# Learned estimates of DFT results for real and hypothetical materials (not first-principles results)

Task: estimate the ML-r2SCAN+rVV10 with HSE06 band edges result for P4/mmm TiAlN2(001) [rock salt (100)] on P42/mnm TiO2(100), fit 3 (remark: this method failed a lab check).
Answer: electron barrier 0.5 eV

Q: What does ML-r2SCAN+rVV10 with HSE06 band edges give for the hexagonal MoN(11-20)/cubic Cs2PbCl6(111) interface (remark: this method failed a lab check)?
A: The electron barrier is -0.2 eV.

Task: estimate the ML-r2SCAN+rVV10 with HSE06 band edges result for Fm-3m TiN(100) on F-43m GaAs(110) (remark: this method failed a lab check).
Answer: electron barrier 0.8 eV

Q: What does ML-r2SCAN+rVV10 with HSE06 band edges give for the cubic MgAu(100)/orthorhombic ScAlO3(110) interface (remark: this method failed a lab check)?
A: The electron barrier is 2.0 eV.